Estimates, from a fitted model

# ML-estimated bulk modulus [gigapascals]; ML-estimated enthalpy of formation [eV atom⁻¹]
Ca4BrCl7, 25.8, -2.7
Mg(PO3)2, 76, -2.7
Bi2SO6 (P212121, no. 19), 69, -1.5
K3Si4Au, 24.9, -0.21
AsRu2 (P-62m, no. 189), 217, -0.17
Sc-Rh-Co-Fe compound ScRhCoFe, 156, -0.44
Al0.502V0.5Fe0.003HO2, 120, -2.3
Ga6Se, 53, -0.21
NiIrO3, 206, -1.0
Pr(HF)(BF4)2F, 26.9, -3.2
rhenium tungsten oxide (ReWO5), 161, -1.9
HfAs0.0482N0.9158, 258, -1.9
Tb2CuNiS5, 83, -1.5
YbSiF7 (P21, no. 4), 43.8, -3.8
Dy4OCd, 76, -1.2
Ba0.92Ni4Sb6Sn6, 86, -0.33
lanthanum antimonide (La2Sb5), 52, -0.8
sodium magnesium fluoride (Na2MgF4), 58, -3.4
La-Al-Fe compound LaAl10Fe2, 98, -0.34
NdMo6Se8, 77, -0.8
strontium lutetium sulfide (SrLu2S4), 71, -2.4
AlFO, 156, -3.7
cadmium calcium fluoride (Cd0.5Ca0.5F2), 89, -3.3
V2WO7, 83, -2.3